NdAsPt(001) slab (Pnma) by ML-r2SCAN+rVV10 → γ_surf 1.40 J m⁻²
PdGaAs (P213) by ML-r²SCAN → ωp 3.59 eV
BaNiMnO(PO4)2 (Pnma) by ML-r2SCAN+U → mh 6.0 m₀
Ga0.31Ag0.27Te0.42 glass by ML-r2SCAN+rVV10 (remark: a learned potential made the glass) → formation energy relative to the pure elements -0.16 eV per atom
Sc2Al5Zn10Ni12Pd (P4/mmm) by ML-r²SCAN → B0 145 GPa
Ir3Ge4As3(111) slab (Im-3m) by ML-r²SCAN → work function φ 4.76 eV
In0.0625Al0.9375As/Si0.3125Ge0.6875 interface, (110) orientation, at the in-plane lattice constant of Ge by ML-HSE06 + spin-orbit coupling (remark: this method failed a lab check) → valence band lineup (In0.0625Al0.9375As measured from Si0.3125Ge0.6875) -0.92 eV
Y3Sc7Ir4(132) slab (Pccm) by ML-r²SCAN → work function φ 3.18 eV
Al0.17Se0.83 glass by ML-r2SCAN+rVV10 (remark: a learned potential made the glass) → Young's modulus 16.3 GPa
AlC4As3 (P63/mmc) by ML-r²SCAN → ρ(300 K) 22.3 μΩ cm
AlF3(10-14) covered by MoP(0001) by ML-r2SCAN+rVV10 (remark: this method failed a lab check) → interface separation energy 1.17 J m⁻²
Nb4AlC3(0001) covered by CuAu(101) by ML-r2SCAN+rVV10 (remark: this method failed a lab check) → interface separation energy 3.87 J m⁻²